Surrogate-model predictions

Crystal  Theory  Remark  Work of separation [J/m²]
orthorhombic BaPd(010)/hexagonal WC(10-10) interface  estimated r2SCAN+rVV10  -  1.9
Pm-3m TiTc(111) on Fd-3m LiGa(111)  estimated r2SCAN+rVV10  -  3.3
hexagonal Nb3Se4(10-10)/B2 TiTc(110) interface  estimated r2SCAN+rVV10  -  2
orthorhombic SrHfO3(101)/cubic AlAs(100) interface  estimated r2SCAN+rVV10  -  2
hexagonal Cr2AlC(10-10)/tetragonal Sn(110) interface  estimated r2SCAN+rVV10  -  1.7
Pm-3m SrZrO3(100) on Fd-3m ZnCr2O4(100)  estimated r2SCAN+rVV10  -  2.2
lithium niobate-structured LiTaO3(11−20) covered by Mo(110)  estimated r2SCAN+rVV10  this method failed a lab check: a work of adhesion's change between two substrates  2.1
orthorhombic Ta5B6(010)/tetragonal MoSi2(001) interface  estimated r2SCAN+rVV10  -  4.1
hexagonal VB2(10-12)/monoclinic Co2Al9(001) interface  estimated r2SCAN+rVV10  -  4.5
hexagonal TaB2(0001)/hexagonal Ta4AlC3(0001) interface  estimated r2SCAN+rVV10  -  6.5
hexagonal Dy(10-10)/trigonal BaMg2Sb2(10-11) interface  estimated r2SCAN+rVV10  this method failed a lab check: work of separation  1.2
fcc Ac(111)/orthorhombic Fe3Al2Si4(010) interface  estimated r2SCAN+rVV10  -  2.6
cubic TaIr3(100)/tetragonal BaWO4(112) interface  estimated r2SCAN+rVV10  this method failed a lab check: work of separation  1.4
cubic YPd3(100)/rock-salt KH(110) interface  estimated r2SCAN+rVV10  this method failed a lab check: work of separation  1.5
γ′-Cu3Al(001)/rhombohedral PdCoO2(01-12) interface  estimated r2SCAN+rVV10  -  2.2
P6/mmm SrPd5(10-10) on Pmmn Cu3Sn(001)  estimated r2SCAN+rVV10  -  3.1
rhombohedral Bi3Se4(0001)/fluorite-type NiSi2(111) interface  estimated r2SCAN+rVV10  -  0.8
pyrite-type CuS2(110)/orthorhombic LaYO3(100) interface  estimated r2SCAN+rVV10  this method failed a lab check: work of separation  1.2
monoclinic LuNbO4(22-1)/trigonal Ho2O2Se(0001) interface  estimated r2SCAN+rVV10  -  1.7
hexagonal NbB2(10-11)/tetragonal Sn(100) interface  estimated r2SCAN+rVV10  -  1.6
Ti-terminated 312 MAX-structured Ti3SiC2(0001) covered by K(110)  estimated r2SCAN+rVV10  this method has passed no lab check, and failed one on pairs that react  0.8
ruthenium diboride-structured RuB2(210) covered by Cd(0001)  estimated r2SCAN+rVV10  this method has passed no lab check, and failed one on pairs that react  1.9
cubic BaMoO3(110)/tetragonal ScVO4(101) interface  estimated r2SCAN+rVV10  this method failed a lab check: work of separation  1.4
orthorhombic Nb3B4(001)/cubic ZnFe2O4(110) interface  estimated r2SCAN+rVV10  this method failed a lab check: work of separation  2.5
cubic ScPd3(110)/cubic VN(100) interface  estimated r2SCAN+rVV10  -  2.4
B-terminated aluminium diboride-structured MgB2(0001) covered by Au(001)  estimated r2SCAN+rVV10  this method has passed no lab check, and failed one on pairs that react  2.9
monoclinic Li3TaO4(001)/tetragonal Ba3TiS5(001) interface  estimated r2SCAN+rVV10  -  0.9
cubic LaS(100)/tetragonal Ba2CaWO6(112) interface  estimated r2SCAN+rVV10  this method failed a lab check: work of separation  1.3
body-centered tetragonal In(101)/tetragonal Co2B(211) interface  estimated r2SCAN+rVV10  -  2.4
orthorhombic YGe(001)/orthorhombic YGe3(010) interface  estimated r2SCAN+rVV10  -  1.9
I-42d CuInS2(101) on I41/a CaZnF4(112)  estimated r2SCAN+rVV10  -  0.7
Pt(111) on Ta2B(101) (CuAl2 structure)  estimated r2SCAN+rVV10  this method has passed no lab check, and failed one on pairs that react  5.4